Estimates, from a fitted model

Columns: ML-estimated melting temperature T_m [K]; ML-estimated coefficient of thermal conductivity [W/(m K)]; ML-estimated ΔH_f [eV/atom]
Cl₁₂Cr₂LaRb₃ | 880 0.71 -2.0
Ca₄Co₂Ge₅K₄O₁₈ | 1500 1.9 -2.3
InNiY | 1400 13 -0.54
HfPd₂ | 2000 20 -0.8
BrO₃ | 330 2.8 0.03
TmO2 | 2400 5.2 -3.4
Pd₄S₃Se | 1300 5.3 -0.37
CaO₄Rb₆ | 1000 1.1 -1.6
I₃N | 310 1.1 0.35
CuN | 910 14 0.50
Mg₃Ni₂ | 1000 39 -0.13
Ho2Te3 (Ia-3) | 1900 1.7 -1.6
BiClSe (#62) | 800 0.9 -0.66
CdO₃Re | 1700 4.8 -1.5
HgIK₂Se₃ | 770 0.42 -0.8
CuGe | 730 53 0.00
F₂OS | 160 1.4 -1.6
Cs₂Se | 920 0.78 -1.3
Cs₀.₅₇Rb₁.₄₃ (#229) | 330 29 -0.02
AuIO | 720 1.3 -0.11
Ca₃I₃N | 1200 1.4 -1.6
CaNi₂Sn | 1400 33 -0.38
Cs3TbH6 | 830 1.5 -0.42
Gd₂S₁₇ | 670 1.3 -0.65
PbICl | 690 0.50 -0.9
Ge₂S₇Yb₂ | 1400 1.7 -1.2
Li₂PtS₂ | 1200 2.9 -1.0
CdO₄Te | 1400 6.2 -1.3
Cr3PtS11 | 1100 4.5 -0.56
Li2Cr6PbO12 | 1900 3.3 -2.3
Gd₆InMn₂ | 1200 2.4 -0.26
K₆Se₅SmTl | 1100 0.74 -1.4